These calculated values have been blurred a little, so none is exact

A nearest-neighbor pair of a Sn_Hf substitution and indium in place of one hafnium atom in monoclinic HfO2 was studied in approximate HSE06 (remark: the host may rearrange around In_Hf–Sn_Hf(+1)), where its +1/0 ionization level above the VBM equals -0.3 eV.
An O atom at an interstitial site in HfZrO4 in Pc (an ordered alloy) was studied in approximate HSE06, where its ε(0/-2) above the valence band maximum equals 2.71 eV.